Calculated results with some random noise added

compound  system  functional  remark  result
wurtzite AlN  Ti-on-Al substitution and one Li atom in place of a host Al atom side by side  approximate HSE06  -  energy lowering upon pairing, Li_Al(0) + Ti_Al(+1) → Li_Al–Ti_Al(+1) 0.3 eV
rutile GeO2  Si_Ge substitution beside a N atom occupying an O site  approximate HSE06  N_O–Si_Ge(+4) has rearranged away from the named sites; the host may rearrange around N_O(+4)  binding energy (positive if they attract) (N_O(+4) + Si_Ge(0) → N_O–Si_Ge(+4)) 2.08 eV